Machine-learning estimates

ML-r2SCAN meta-GGA run on Mo host with Br solute at T = 850 K finished: GB segregation free energy = -1.70 eV
ML-r2SCAN meta-GGA run on Bi in Ta at 600 K finished: GB segregation free energy = -0.74 eV